Output of a DFT surrogate for real and hypothetical materials (not simulated directly):

ML-r2SCAN with spin–orbit coupling gives cubic ordered Hg$_{0.25}$Zn$_{0.75}$S in P$\bar{4}$3m a conduction-band spin splitting of 0 meV.
ML-r2SCAN with spin–orbit coupling gives orthorhombic Cu$_{8}$GeSe$_{6}$ in Pna2$_{1}$ a conduction-band spin splitting of 0 meV.